# ML estimates for materials that may not exist

With ML-r2SCAN, we obtain for URu2Co2 (I4/mmm) a states at Fermi level with spin-orbit coupling of 0.80 per eV per atom.